Predictions of a model fitted to DFT for real and hypothetical materials (not first-principles results):

ML-r2SCAN+rVV10 predicts that Al<sub>2</sub>CoSi<sub>4</sub>NiTe<sub>12</sub> (space group P-1, No. 2) has an isotropic average of the lattice thermal conductivity tensor at 300 K without isotopic disorder (phonon Boltzmann equation, r2SCAN meta-GGA) of 3.2 W/(m·K).